Estimates, from a fitted model

# ML-estimated Debye temperature θ_D [kelvin]; ML-estimated melting point [K]; ML-estimated shear modulus [GPa]; ML-estimated linear thermal expansion coefficient [10⁻⁶ K⁻¹]
Hg0.47Cd0.53Se: 162 1199 15.6 3.2
ZnSrAsF (P4/nmm, tetragonal): 324 1534 34.1 17.4
SrGa$_{0.05}$Al$_{0.95}$Ge: 255 1344 34.0 14.9
Pt$_3$Sn$_4$Ce$_3$: 228 1669 43.0 12.9
Rh$_2$BaSi$_2$ (P2$_1$/c, monoclinic): 292 1800 48.7 10.5
CeMg$_3$SiIr$_3$: 262 1584 50.0 10.2
Al4 Ho1 Si1: 411 1299 48.9 14.5
Mn$_{3.7}$Si$_{0.3}$: 458 1541 79 16.8
Co$_2$BaS$_3$: 280 1427 27.0 15.2
Zr2InCl: 265 1500 38.7 12.9
ZrCrCuAs3: 291 1373 51 11.9
ZrSbFe: 328 1739 61 10.8
SrNaP: 332 1452 29.1 19.2
Co0.78Ni0.22Si: 592 1579 105 10.8
CuSn2Rh: 271 1195 46.9 13.2
Au0.81Ru0.19: 176 1230 37.6 13.5